Estimated by a model fitted to DFT

Task: estimate the ML-predicted r²SCAN+rVV10 result for YCo5(0001)/NbIr(101).
Answer: work of separation 4.6 J/m²

Task: estimate the ML-predicted r²SCAN+rVV10 result for Fd-3m YPt2(111) on Pm-3m PrHg(111).
Answer: work of separation 3.2 J/m²

Q: What does ML-predicted r²SCAN+rVV10 give for Pmmn Ag3Sn(001) on Imma BaAg2(011)?
A: The work of separation is 1.3 J/m².

Q: What does ML-predicted r²SCAN+rVV10 give for R-3m PtTe(0001) on P2/c MgWO4(010) (remark: this method failed a lab check: work of separation)?
A: The work of separation is 0.3 J/m².

Task: estimate the ML-predicted r²SCAN+rVV10 result for AgScO2(01-12)/SiO2(001) (I-42d).
Answer: work of separation 2.3 J/m²

Task: estimate the ML-predicted r²SCAN+rVV10 result for Ti2InN(0001)/AuSn(0001).
Answer: work of separation 3.6 J/m²

Q: What does ML-predicted r²SCAN+rVV10 give for AuZn(111)/TaNi2(110)?
A: The work of separation is 3.3 J/m².

Task: estimate the ML-predicted r²SCAN+rVV10 result for Ho2O2Se(0001)/Ag3PS4(010).
Answer: work of separation 0.6 J/m²

Q: What does ML-predicted r²SCAN+rVV10 give for Pbcn FeAl3Si2(001) on Fm-3m HgPo(110)?
A: The work of separation is 1.9 J/m².

Task: estimate the ML-predicted r²SCAN+rVV10 result for Pm-3m PrMg(110) on Pnma Sb2S3(101) (remark: this method failed a lab check: work of separation).
Answer: work of separation 2.3 J/m²

Q: What does ML-predicted r²SCAN+rVV10 give for Ti3AlC(100)/GaAs(110) (remark: this method failed a lab check: work of separation)?
A: The work of separation is 1.9 J/m².

Q: What does ML-predicted r²SCAN+rVV10 give for Hf2S(0001)/Al(100)?
A: The work of separation is 3.7 J/m².

Q: What does ML-predicted r²SCAN+rVV10 give for LaRh(010)/ScF3(110) (remark: this method failed a lab check: work of separation)?
A: The work of separation is 0.8 J/m².

Task: estimate the ML-predicted r²SCAN+rVV10 result for F-43m ZnS(110) on Pnma GdGaO3(110).
Answer: work of separation 0.7 J/m²

Q: What does ML-predicted r²SCAN+rVV10 give for Pb(001) on Ti2N(101) (anti-rutile structure) (remark: this method has passed no lab check, and failed one on pairs that react)?
A: The work of separation is 1.8 J/m².

Q: What does ML-predicted r²SCAN+rVV10 give for Mg(10-10)/Ti5Si3(10-10)?
A: The work of separation is 2.2 J/m².

Q: What does ML-predicted r²SCAN+rVV10 give for SnF4(001)/ZnO(10-10)?
A: The work of separation is 0.3 J/m².

Task: estimate the ML-predicted r²SCAN+rVV10 result for Os(10-11)/AgCoO2(0001) (remark: this method failed a lab check: work of separation).
Answer: work of separation 3.2 J/m²

Q: What does ML-predicted r²SCAN+rVV10 give for the TiO2-terminated BaTiO3(001) (cubic perovskite structure)/Zn(0001) interface (remark: this method failed a lab check: a work of adhesion's change between two substrates)?
A: The work of separation is 0.8 J/m².

Q: What does ML-predicted r²SCAN+rVV10 give for SrTl(110)/FePt(001)?
A: The work of separation is 2.6 J/m².

Task: estimate the ML-predicted r²SCAN+rVV10 result for rhombohedral LaAlO3(10-14)/TlCl(110).
Answer: work of separation 0.8 J/m²

Task: estimate the ML-predicted r²SCAN+rVV10 result for MgGeAs2(100)/monoclinic Ga2O3(100).
Answer: work of separation 0.5 J/m²

Q: What does ML-predicted r²SCAN+rVV10 give for Hf2Te(001)/HfSiS(001)?
A: The work of separation is 0.9 J/m².

Q: What does ML-predicted r²SCAN+rVV10 give for LaPb3(110)/Te(10-10) (remark: this method failed a lab check: work of separation)?
A: The work of separation is 1.3 J/m².

Q: What does ML-predicted r²SCAN+rVV10 give for Ti5Se4(100)/V3Si(100)?
A: The work of separation is 1.9 J/m².

Task: estimate the ML-predicted r²SCAN+rVV10 result for SrY2O4(101)/LiBr(110).
Answer: work of separation 0.6 J/m²

Q: What does ML-predicted r²SCAN+rVV10 give for YB2(10-11)/OsAl2(001) (remark: this method failed a lab check: work of separation)?
A: The work of separation is 2.5 J/m².

Task: estimate the ML-predicted r²SCAN+rVV10 result for Pt(111) on HfO2(110) (polar orthorhombic hafnia structure) (remark: this method failed a lab check: a work of adhesion's change between two substrates).
Answer: work of separation 1.7 J/m²

Task: estimate the ML-predicted r²SCAN+rVV10 result for Gd2BiO2(101)/TlAgTe(100) (remark: this method failed a lab check: work of separation).
Answer: work of separation 0.7 J/m²

Q: What does ML-predicted r²SCAN+rVV10 give for Fm-3m LiF(100) on Fm-3m MgS(100)?
A: The work of separation is 0.4 J/m².

Q: What does ML-predicted r²SCAN+rVV10 give for ZrSiS(001)/VNi3(001)?
A: The work of separation is 2.5 J/m².

Task: estimate the ML-predicted r²SCAN+rVV10 result for Cu(111)/Pd3Sn(110).
Answer: work of separation 3.1 J/m²